Output of a DFT surrogate for possibly hypothetical materials:

Within ML-r2SCAN, Ni10SrSb6 in Pnma is found to have a states at Fermi level with spin-orbit coupling of 0.545 per eV per atom.
Within ML-r²SCAN+U and HSE06, MoNiSr2S3O3 in P63mc is found to have a largest thickness coupling k2 of 0.54 %.